| Formula | Space group | Method | Remark | Result |
|---|---|---|---|---|
| amorphous Si44La26Ta22Sc8 oxide | - | an ML model of a learned potential | - | density ρ 4.8 g cm⁻³ |
| GaGeAsSe | P3m1 | ML-r2SCAN+rVV10 | without LO-TO splitting | top zone-centre optical mode 311 cm^-1 |
| La4IrAsTe2 | C2/m | ML-r2SCAN+rVV10 | - | ħω_p 1.9 eV |
| dicobalt silicide/In2AsP (001) metal-semiconductor junction | - | ML-r2SCAN | - | γ_int 1.4 J m-2 |